BaAsF7 in P-1, O substitutional on F; ML-HSE06 (remark: further charges may be stable); (0/-) acceptor level above the valence band: 2.73 eV
a-As22Sb19Se31Te28; ML-r2SCAN+rVV10 (remark: a learned potential made the glass); volumetric mass density: 5.24 g/cm³
LaYCrO6 (lanthanum yttrium chromium oxide) in P4/nmm; ML-r2SCAN; isotope-pure κ_ph at room temperature, averaged over directions (BTE, r2SCAN): 2.82 W/mK
Fe12Cr2Zr2NdAs9(10-14) surface in R3; ML-r2SCAN; vacuum work function: 3.93 eV
a-Sn0.58B0.21Ba0.13Al0.08OxNy (N/(N+O) = 0.25); ML-r2SCAN (remark: a learned potential made the glass); static dielectric constant: 15.8
YPS3(100) surface in Pnma; ML-r2SCAN+rVV10; E_surf: 0.35 J/m2
SrGa2P2 (strontium gallium phosphide) in I4/mmm, (116) surface plane; ML-r2SCAN; E_surf: 0.48 J/m2
BAs in F-43m, interstitial Cu; ML-r2SCAN with HSE06 band edges (remark: further charges may be stable); (0/-) acceptor level above the valence band: 1.93 eV